Neural-network predictions for real and hypothetical materials (not calculations):

Calculations on a-Ta0.68Al0.25La0.07OxNy (N/(N+O) = 0.07) with an ML model of a learned potential yield a volumetric mass density of 6.09 g/cm³.
Calculations on a-As19Cu10Te71 with an ML model of a learned potential yield a volumetric mass density of 5.55 g/cm³.
With an ML model of a learned potential, we obtain for a-MgO-TiO2-SiO2 (33 mol% TiO2 and 19 mol% SiO2, balance MgO) a volumetric mass density of 3.38 g/cm³.
With an ML model of a learned potential, we obtain for a-Ta2O5-SiO2-MgO (30.7 mol% Ta2O5 and 22.2 mol% MgO, balance SiO2) a volumetric mass density of 4.93 g/cm³.
With an ML model of a learned potential, we obtain for amorphous Mg57Si36La7 oxynitride with 8% N a volumetric mass density of 3.17 g/cm³.
With an ML model of a learned potential, we obtain for a-La2O3-SiO2-Y2O3 (35.3 mol% La2O3 and 8.6 mol% Y2O3, balance SiO2) a volumetric mass density of 4.88 g/cm³.
With an ML model of a learned potential, we obtain for amorphous As66Ta27Ti7 oxide a volumetric mass density of 4.57 g/cm³.
Calculations on a-As17Ta26Te57 with an ML model of a learned potential yield a volumetric mass density of 5.59 g/cm³.
Calculations on a-As46Te54 with an ML model of a learned potential yield a volumetric mass density of 5.39 g/cm³.
With an ML model of a learned potential, we obtain for amorphous As77Sc23 oxynitride with 19% N a volumetric mass density of 3.99 g/cm³.
Calculations on a-Si0.55Ti0.45OxNy (N/(N+O) = 0.4) with an ML model of a learned potential yield a volumetric mass density of 3.36 g/cm³.
Calculations on a-Ga4Ge14Se82 with an ML model of a learned potential yield a volumetric mass density of 4.07 g/cm³.
Calculations on a-Ta2O5-La2O3-SiO2 (33.1 mol% La2O3 and 30.5 mol% SiO2, balance Ta2O5) with an ML model of a learned potential yield a volumetric mass density of 6.09 g/cm³.
Calculations on a-Ga21S57Sb22 with an ML model of a learned potential yield a volumetric mass density of 3.90 g/cm³.
Calculations on amorphous Si22S17Te49Se12 with an ML model of a learned potential yield a volumetric mass density of 3.96 g/cm³.
With an ML model of a learned potential, we obtain for amorphous As53Sb15S32 a volumetric mass density of 4.11 g/cm³.
Calculations on a-As19Hg13S28Si40 with an ML model of a learned potential yield a volumetric mass density of 3.59 g/cm³.
With an ML model of a learned potential, we obtain for a-La2O3-SiO2-TiO2-Sc2O3 (36.5 mol% SiO2, 17.5 mol% TiO2 and 5.8 mol% Sc2O3, balance La2O3) a volumetric mass density of 5.05 g/cm³.
Calculations on a-Si0.83La0.17OxNy (N/(N+O) = 0.18) with an ML model of a learned potential yield a volumetric mass density of 3.17 g/cm³.
Calculations on a-As29Si11Te60 with an ML model of a learned potential yield a volumetric mass density of 5.05 g/cm³.
With an ML model of a learned potential, we obtain for amorphous Se60Sc25Al15 oxide a volumetric mass density of 3.55 g/cm³.
Calculations on a-As10Ga10S25Se55 with an ML model of a learned potential yield a volumetric mass density of 3.77 g/cm³.
With an ML model of a learned potential, we obtain for a-S62Sb28Si10 a volumetric mass density of 3.29 g/cm³.
Calculations on a-Bi10S52Sb14Si24 with an ML model of a learned potential yield a volumetric mass density of 2.85 g/cm³.
With an ML model of a learned potential, we obtain for a-As14Sb31Te55 a volumetric mass density of 5.92 g/cm³.
Calculations on amorphous Ge27Te25S48 with an ML model of a learned potential yield a volumetric mass density of 3.51 g/cm³.
Calculations on amorphous As33Te67 with an ML model of a learned potential yield a volumetric mass density of 5.54 g/cm³.
With an ML model of a learned potential, we obtain for a-Ge47Sb3Se9Te41 a volumetric mass density of 5.32 g/cm³.
With an ML model of a learned potential, we obtain for a-As23Ge7Sb8Se49Te13 a volumetric mass density of 4.59 g/cm³.
Calculations on a-Mg0.8La0.2OxNy (N/(N+O) = 0.1) with an ML model of a learned potential yield a volumetric mass density of 3.87 g/cm³.
Calculations on amorphous Mg35Se34Sc31 oxide with an ML model of a learned potential yield a volumetric mass density of 3.70 g/cm³.
Calculations on a-Al2O3-SrO (48.1 mol% Al2O3, balance SrO) with an ML model of a learned potential yield a volumetric mass density of 3.48 g/cm³.